Output of a DFT surrogate for materials that may not exist:

compound  symmetry  system  theory  remark  result
Sb2Se3  Pnma, #62  interstitial H atom, optimal growth conditions for forming the defect  ML-r2SCAN+rVV10 with HSE06 band edges  further charges may be stable  formation energy (EF = Eg/2) 1.07 eV
RuSbAs(102) surface  P21/c, #14  -  ML-r²SCAN  -  ionization potential 4.81 eV